Machine-learning estimates, not calculations

the hexagonal NbAu2(11-20)/hexagonal TiB2(10-12) interface was studied in ML-r2SCAN+rVV10, where its work of separation (WoS) equals 3.8 J m-2.
Within ML-r2SCAN+rVV10, the tetragonal CdSnP2(110)/orthorhombic AgCuS(010) interface is found to have a work of separation (WoS) of 0.89 J m-2.
the tetragonal Pt2Si(101)/cubic ZrRu(111) interface was studied in ML-r2SCAN+rVV10, where its work of separation (WoS) equals 3.57 J m-2.
Within ML-r2SCAN+rVV10, I4/mmm NbGa3(112) on P213 RhSi(100) is found to have a work of separation (WoS) of 2.57 J m-2.
the t-HfO2(100)/cubic BaZrO3(110) interface was studied in ML-r2SCAN+rVV10, where its work of separation (WoS) equals 2 J m-2.
P63/mmc AlTi4N3(0001) on R-3c RhF3(01-12) was studied in ML-r2SCAN+rVV10 (remark: this method failed a lab check: work of separation), where its work of separation (WoS) equals 5.05 J m-2.
the tetragonal MoO2(101)/hexagonal Dy(10-10) interface was studied in ML-r2SCAN+rVV10, where its work of separation (WoS) equals 3.98 J m-2.
Im-3m Cs(111) on Fm-3m Al(111) was studied in ML-r2SCAN+rVV10, where its work of separation (WoS) equals 0.58 J m-2.
Within ML-r2SCAN+rVV10, Pnma YScO3(100) on Fm-3m Mg2Ge(110) is found to have a work of separation (WoS) of 1.28 J m-2.
Within ML-r2SCAN+rVV10, the face-centered cubic Au(100)/tetragonal CdGeAs2(100) interface (remark: this method failed a lab check: work of separation) is found to have a work of separation (WoS) of 1.51 J m-2.
Within ML-r2SCAN+rVV10, the full-Heusler Co2FeAl(111)/hexagonal TaSi2(0001) interface is found to have a work of separation (WoS) of 4.65 J m-2.
Within ML-r2SCAN+rVV10, the cubic LaZn(100)/orthorhombic Ti3B4(001) interface is found to have a work of separation (WoS) of 2.78 J m-2.
Within ML-r2SCAN+rVV10, the tetragonal Mo5Si3(101)/hexagonal ZrB2(0001) interface is found to have a work of separation (WoS) of 4.65 J m-2.
Within ML-r2SCAN+rVV10, the tetragonal TiAl3(112)/columbite-type CaNb2O6(010) interface (remark: this method failed a lab check: work of separation) is found to have a work of separation (WoS) of 1.55 J m-2.
Within ML-r2SCAN+rVV10, the tetragonal VNi3(001)/cubic BP(110) interface (remark: this method failed a lab check: work of separation) is found to have a work of separation (WoS) of 3.61 J m-2.
the B1 ThSe(100)/cubic CsCl(110) interface was studied in ML-r2SCAN+rVV10 (remark: this method failed a lab check: work of separation), where its work of separation (WoS) equals 0.31 J m-2.